Estimates for ideal, clean interfaces

ML-predicted r²SCAN+rVV10 run on I41md NbAs(001) on Fm-3m LuS(100) finished: separation work = 2.6 J m-2
ML-predicted r²SCAN+rVV10 run on R-3m Bi3Se4(0001)/P6/mmm YCo5(0001) junction finished: separation work = 2.1 J m-2
ML-predicted r²SCAN+rVV10 run on P63/mmc Tb(10-11)/Fm-3m Cs2PbCl6(111) junction (remark: this method failed a lab check: work of separation) finished: separation work = 2.3 J m-2
ML-predicted r²SCAN+rVV10 run on I41/a BaMoO4(101)/Pnnm CaCl2(010) junction finished: separation work = 0.3 J m-2
ML-predicted r²SCAN+rVV10 run on Cmcm TiSi2(010) on P6422 TaSi2(10-11) finished: separation work = 3.6 J m-2
ML-predicted r²SCAN+rVV10 run on Pnma Pt2Ge3(100) on I41/amd TbPO4(100) (remark: this method failed a lab check: work of separation) finished: separation work = 0.8 J m-2
ML-predicted r²SCAN+rVV10 run on I41/amd Mo2N(001)/Fm-3m KBr(100) junction (remark: this method failed a lab check: work of separation) finished: separation work = 0.4 J m-2
ML-predicted r²SCAN+rVV10 run on Pnma CaSnO3(001)/R-3c InF3(01-12) junction finished: separation work = 1.8 J m-2